# Properties predicted by machine learning for materials that may not exist (not first-principles results)

ML-r2SCAN+rVV10 with HSE06 band edges run on interface between Fe(110) and cubic perovskite-structured KTaO3(110) finished: n-type Schottky barrier = -0.33 eV
ML-r2SCAN+rVV10 with HSE06 band edges run on interface between Pt3Sn(111) and TiO2-terminated cubic perovskite-structured BaTiO3(001) finished: n-type Schottky barrier = 0.40 eV